Estimates, from a fitted model

Columns: ML-estimated bulk modulus [GPa]; ML-estimated Debye temperature [K]; ML-estimated formation enthalpy [eV atom⁻¹]; ML-estimated highest phonon frequency [cm^-1]
Cu1 Hg1 O2 = 71, 210, -0.61, 631
H2 O10 S3 = 14, 280, -1.3, 2425
thallium(III) bromide (TlBr3) = 13, 100, -0.58, 220
Zr1.015Sn0.06Ge1.94 = 120, 410, -0.67, 257
Mn2 O2 Yb1 = 100, 360, -2.1, 443
Gd6 Hf6 Mo2 O27 = 160, 400, -3.5, 814
Ba0.71K0.29Os2As2 = 76, 230, -0.39, 295
Al1 Cr1 Ir1 = 200, 420, -0.56, 351
Co1 Lu1 Ni3 = 150, 320, -0.34, 289
F9 La1 Mo1 = 26, 240, -3.2, 813
yttrium(III) selenide (Y2Se3) = 55, 250, -2.1, 224
Fe2 O9 Sm4 = 140, 420, -3.1, 671
F4 Rb1 Sc1 = 49, 350, -3.9, 524
Ni0.95Cr0.05 = 200, 470, 0.02, 296
C3 P1 S1 = 14, 260, 0.35, 1800
cobalt(III) oxide (Co2O3) = 240, 620, -1.3, 675